ML estimates for possibly hypothetical materials (not first-principles results).

Ni3RhPt2 (Pbam) / ML-DFT-r2SCAN / G-modulus 98 GPa